A fitted model's guesses for possibly hypothetical materials (not calculations):

Fe4Ni2Ag12Sn3 in I4mm | ML-r²SCAN | predicted band gap: 0.0 eV
Cl3HgRb(001) slab in Pnma, from the bulk band edges | ML-HSE | ionization energy: 7.7 eV
Fm-3m NiSi2(111) on Fm-3m Mg2Sn(111) | ML-r2SCAN+rVV10 (remark: this method failed a lab check) | work of separation: 1.1 J/m²
cadmium selenide (CdSe) in P6_3mc, C replacing Se | ML-r2SCAN+rVV10 with HSE06 band edges (remark: further charges may be stable) | transition level above valence band (0/-1): 0.9 eV